Estimates from a network trained on simulations.

orthorhombic Ag1 Ca1 Ho1 Si3 (space group Fmmm, orthorhombic) | ML-DFT-r2SCAN | plasma energy 3.33 eV
orthorhombic C4 Ta3 Y1 (space group Cmmm, orthorhombic) | ML-DFT-r2SCAN | plasma energy 5.51 eV
tetragonal Al4 Ca1 Y1 Zn10 (space group P4₂/mcm, tetragonal) | ML-DFT-r2SCAN | plasma energy 4.66 eV
Hf6CuSnO12 (space group R-3) | ML-r²SCAN, from the Fermi surface | mean plasma energy ħω_p 1.33 eV
orthorhombic Fe8 Ge2 Mn1 N6 Sr1 (space group Pmn2₁, orthorhombic) | ML-DFT-r2SCAN | plasma energy 1.21 eV
tetragonal Cu4 Ga3 La2 Ni4 Th2 (space group P-4m2, tetragonal) | ML-DFT-r2SCAN | plasma energy 3.35 eV
monoclinic Pt3 Sn4 (space group C2/m, monoclinic) | ML-DFT-r2SCAN | plasma energy 5.21 eV
tetragonal Ga1 Mg1 Sr1 (space group P4/nmm, tetragonal) | ML-DFT-r2SCAN | plasma energy 3.76 eV
tetragonal Hf1 Pt2 Sr1 (space group P4/mmm, tetragonal) | ML-DFT-r2SCAN | plasma energy 4.85 eV
Cu5Zn2Si (space group I4/mmm) | ML-DFT-r2SCAN | plasma energy 8.00 eV
trigonal Co2 In1 Ir9 Sc4 (space group P-3m1, trigonal) | ML-DFT-r2SCAN | plasma energy 2.65 eV
Sc7Ti16Al32Au (space group I4/mmm) | ML-DFT-r2SCAN | plasma energy 2.08 eV
rhombohedral Co3 Se4 Te1 Y8 (space group R-3m, rhombohedral) | ML-r²SCAN+rVV10 | plasma energy 1.61 eV
tetragonal Ba1 Sb1 Te4 Zn1 (space group I4/mcm, tetragonal) | ML-DFT-r2SCAN | plasma energy 2.58 eV
hexagonal Al3 Co2 Pd1 Zr3 (space group P-62m, hexagonal) | ML-DFT-r2SCAN | plasma energy 2.76 eV
orthorhombic Ba3 Ga1 In1 (space group Cmcm, orthorhombic) | ML-r²SCAN+rVV10 | plasma energy 2.70 eV
tetragonal Fe1 Ge2 Si2 Zn1 (space group I4/mcm, tetragonal) | ML-DFT-r2SCAN | plasma energy 2.43 eV
hexagonal C2 Ge1 Mo4 Sn1 (space group P-6m2, hexagonal) | ML-DFT-r2SCAN | plasma energy 4.92 eV
orthorhombic As1 W1 Y1 (space group Pnma, orthorhombic) | ML-DFT-r2SCAN | plasma energy 2.73 eV
monoclinic Ir2 O1 Y3 (space group C2/c, monoclinic) | ML-DFT-r2SCAN | plasma energy 2.34 eV
monoclinic Cu1 Sb2 Y1 (space group Pm, monoclinic) | ML-r²SCAN+rVV10 | plasma energy 4.29 eV
triclinic B6 Co20 Ta3 (space group P-1, triclinic) | an ML model of the bands' velocities (r²SCAN, with PBEsol's spin-orbit correction) | r2SCAN plasma frequency 2.16 eV
hexagonal Co3 Ir1 Sc2 (space group P6₃/mmc, hexagonal) | ML-DFT-r2SCAN | plasma energy 2.77 eV
hexagonal Al2 Ca1 Pd1 Pt1 (space group P6₃/mmc, hexagonal) | ML-DFT-r2SCAN | plasma energy 5.68 eV
cubic Ge1 Ir1 Pd1 Ta1 (space group F-43m, cubic) | ML-DFT-r2SCAN | plasma energy 2.84 eV
rhombohedral B2 C1 Hf2 (space group R-3m, rhombohedral) | ML-DFT-r2SCAN | r2SCAN plasma frequency 4.70 eV
tetragonal Mn2 Ta1 V1 (space group P4/mmm, tetragonal) | ML-DFT-r2SCAN | plasma energy 4.68 eV
NbGe2PdAu2 (space group I4mm) | ML-DFT-r2SCAN | plasma energy 3.94 eV
tetragonal Ac1 C2 Ni1 (space group P4₁, tetragonal) | ML-DFT-r2SCAN | plasma energy 2.02 eV
tetragonal Au1 Ca2 In7 (space group P-4m2, tetragonal) | ML-DFT-r2SCAN | plasma energy 4.35 eV
cubic Bi2 Pd3 Se2 (space group I2₁3, cubic) | ML-DFT-r2SCAN | plasma energy 3.39 eV
orthorhombic Fe2 In4 Ru3 Zr3 (space group Pmmn, orthorhombic) | ML-DFT-r2SCAN | plasma energy 2.19 eV